Calculated results with some random noise added

HfO2 [Pca21], migration of interstitial Au, polar orthorhombic, charge -1 by approximate HSE06 (remark: In r2SCAN a form with the displaced host atom further from the guest, or the host further rearranged, lies up to 0.1 eV below the lowest compact form) => long-range migration barrier (along [0 0 1]) 1.53 eV
MgO [Fm-3m], diffusing Br interstitials in the +1 charge state, rock-salt by approximate r2SCAN (remark: The lowest form's or the saddle's largest moves, in the smaller cell and then in HSE06, add up to over 0.8 Å, so HSE06's value is less sure) => migration barrier (in all three dimensions) 2.39 eV